# Predictions of a model fitted to DFT for known or invented materials (not calculations)

ML-r2SCAN meta-GGA run on CsY(BH4)4 [I4_1/a] finished: mean electron mass = 2.62 electron masses
ML-r2SCAN meta-GGA run on scandium osmium tungsten nitride Sc16OsW15N48 [P1] finished: mean electron mass = 3.9 electron masses
ML-r2SCAN+rVV10 run on K6HCl5 [C2/m] finished: mean electron mass = 1.27 electron masses
ML-r2SCAN+rVV10 run on calcium magnesium telluride CaMgTe2 [R-3m] finished: mean electron mass = 0.39 electron masses
ML-r2SCAN+rVV10 run on C20H12Cl2O4Pb [P-1] finished: mean electron mass = 4.9 electron masses
ML-r2SCAN+rVV10 run on rubidium gallium indium selenide Rb2GaInSe4 [Fddd] finished: mean electron mass = 0.34 electron masses
ML-r2SCAN meta-GGA run on K2Th(TaO4)2 [P2_1/c] finished: mean electron mass = 1.42 electron masses
ML-r2SCAN+rVV10 run on C8H20AuF6N4P [C2/m] finished: mean electron mass = 1.77 electron masses
ML-r2SCAN meta-GGA run on La3Ag2H3Se5O11 [P-1] finished: mean electron mass = 3.0 electron masses
ML-r2SCAN meta-GGA run on Ba2GaHP4O14 [P-1] finished: mean electron mass = 0.53 electron masses
ML-r2SCAN meta-GGA run on NaC2O2 [P4_2/mmc] finished: mean electron mass = 3.0 electron masses
ML-r2SCAN meta-GGA run on AgZnAlO3 [P-1] finished: mean electron mass = 0.41 electron masses
ML-r2SCAN meta-GGA run on Na6NbCu9P12O44 [P-1] finished: mean electron mass = 23.5 electron masses
ML-r2SCAN+rVV10 run on KTl3CuBAu2S6 [P-1] finished: mean electron mass = 0.44 electron masses
ML-r2SCAN+U run on ZnInSn(TaO4)3 [R3c] finished: mean electron mass = 0.95 electron masses
ML-r2SCAN meta-GGA run on holmium vanadium selenide HoVSe4 [I4_1/amd] finished: mean electron mass = 0.90 electron masses
ML-r2SCAN meta-GGA run on barium bismuth aluminum selenide BaBiAlSe4 [P2_1/m] finished: mean electron mass = 0.59 electron masses
ML-r2SCAN+U run on neodymium zirconium oxide NdZrO3 [Pnma] finished: mean electron mass = 1.45 electron masses
ML-r2SCAN+rVV10 run on cesium indium sulfide Cs3InS3 [C2/m] finished: mean electron mass = 0.38 electron masses
ML-r2SCAN meta-GGA run on barium titanium vanadium oxide Ba2Ti3V4O18 [P2_1/c] finished: mean electron mass = 2.9 electron masses
ML-r2SCAN+rVV10 run on C24H26B4O6S2 [P-1] finished: mean electron mass = 5.0 electron masses
ML-r2SCAN meta-GGA run on MgCdIn2Cl5F5 [P-1] finished: mean electron mass = 0.50 electron masses
ML-r2SCAN+rVV10 run on C7H11YN10O6 [P21/m] finished: mean electron mass = 10.0 electron masses
ML-r2SCAN meta-GGA run on BeAs2O6 [C2] finished: mean electron mass = 0.56 electron masses